Approximate values from a learned model for known or invented materials:

Task: estimate the ML-r²SCAN result for MgNi4Pd6Rh3 in P21.
Answer: plasma frequency 3.85 eV

Q: What does ML-r²SCAN, quasi-harmonic to first order give for Nb$_{3}$CuC$_{2}$ in P6$_{3}$/mmc?
A: The mean linear thermal expansion coefficient at 300 K from r2SCAN is 6.6 ×10⁻⁶ K⁻¹.

Q: What does ML-r²SCAN give for the (0001) surface of CaCO3·H2O in P31?
A: The CH$_{3}$ adsorption energy (r2SCAN) is 1.64 eV.

Q: What does ML-r²SCAN give for Ti$_{2}$Mn$_{9}$Nb$_{4}$CoRu$_{2}$ in Cmmm?
A: The plasma frequency is 2.80 eV.

Q: What does ML-r²SCAN+U give for Bi2NiGeO6 in P21/c?
A: The K$_{0}$ is 172 GPa.

Q: What does ML-r²SCAN+rVV10 give for a-Ti$_{0.75}$Zr$_{0.25}$O$_{2}$ (remark: a learned potential made the glass)?
A: The formation energy per atom (E$_{form}$) is -3.40 eV per atom.

Q: What does ML-HSE06+D3 give for GeSn$_{11}$C$_{12}$ in R3m?
A: The estimated energy band gap is 1.45 eV.

Q: What does ML-r²SCAN give for terbium on top of aluminum arsenide (110)?
A: The γ$_{int}$ is -2.29 J m-2.